- Fe15ZnGe4 (space group P4/mmm): ML-DFT-r2SCAN plasma frequency 4.1 eV
- TiOBi (space group R-3m): ML-r2SCAN+rVV10 plasma frequency 5.7 eV
- CaLaZnPd (space group No. 216): ML-DFT-r2SCAN plasma frequency 4.6 eV
- Sr5Sc2Ge2Rh3O10 (space group No. 139): ML-DFT-r2SCAN plasma frequency 2.6 eV
- FeNi2PdN (space group No. 123): ML-DFT-r2SCAN plasma frequency 3.4 eV
- Ti3B (space group I4/mmm): ML-DFT-r2SCAN plasma frequency 3.0 eV
- Sr4Pt9Al13 (space group No. 187): ML-DFT-r2SCAN plasma frequency 3.9 eV
- PtZnO4 (space group P2/m): ML-r2SCAN+rVV10 plasma frequency 1.4 eV
- Ta3W2V (space group No. 65): ML-DFT-r2SCAN plasma frequency 4.4 eV
- LaTaSi (space group P4/nmm): ML-DFT-r2SCAN plasma frequency 3.2 eV
- ScTiSi (space group No. 129): ML-DFT-r2SCAN plasma frequency 2.7 eV
- NbNiSi2 (space group No. 62): ML-DFT-r2SCAN plasma frequency 2.8 eV
- Pr9Zr23Re2Sb25 (space group P-62m): ML-DFT-r2SCAN plasma frequency 1.9 eV
- CaAg2Au (space group No. 63): ML-DFT-r2SCAN plasma frequency 5.1 eV
- Na12Dy2TiV4Ga13 (space group No. 8): ML-DFT-r2SCAN plasma frequency 1.6 eV
- TiBeGe (space group No. 194): ML-DFT-r2SCAN plasma energy ħω_p (r2SCAN) 2.7 eV
- ZrPdSn (space group P63/mmc): ML-DFT-r2SCAN plasma frequency 3.7 eV
- Zr2PdCu (space group No. 26): ML-DFT-r2SCAN plasma frequency 2.5 eV
- WMn2CoPt4 (space group No. 6): ML-DFT-r2SCAN plasma frequency 2.9 eV
- HfMg9Zr2Al5Co3 (space group No. 160): ML-DFT-r2SCAN plasma frequency 2.3 eV
- In3GaFe3Sn (space group Pnma): ML-r2SCAN, from the Fermi surface average plasma frequency 2.7 eV
- Y5Ag (space group No. 12): ML-DFT-r2SCAN plasma frequency 2.3 eV
- Mg2AgAs (space group No. 63): ML-r2SCAN+rVV10 plasma frequency 3.1 eV
- Pd2V3Mo2 (space group No. 166): ML-DFT-r2SCAN plasma frequency 3.3 eV
- Ba4Sc3Nb3Ga8 (space group No. 166): ML-DFT-r2SCAN plasma frequency 2.0 eV
- Co4RhPd (space group No. 216): ML-DFT-r2SCAN plasma frequency 5.6 eV
- V2Pd8In (space group No. 12): ML-DFT-r2SCAN plasma frequency 2.4 eV
- Zr2AuIn (space group No. 139): ML-DFT-r2SCAN plasma frequency 4.6 eV
- La7YAlGa2 (space group Pmm2): ML-DFT-r2SCAN plasma frequency 2.0 eV
- Mg14ZrNbAlBi2 (space group No. 164): ML-DFT-r2SCAN plasma frequency 3.2 eV
- Hf2GeSb3 (space group No. 115): ML-DFT-r2SCAN plasma frequency 3.8 eV
- TiPtS3 (space group No. 11): ML-r2SCAN+rVV10 plasma frequency 1.5 eV